Surrogate-model predictions

crystal & case & method & migration barrier [eV] \\
\hline
3C-SiC & diffusion of interstitial Ta, doubly positive & surrogate r2SCAN & 1.87 \\